An isolated Pd solute atom in Re (P6$_3$/mmc, #194) was studied in ML-r2SCAN, where its heat of solution from its element equals 0.30 eV.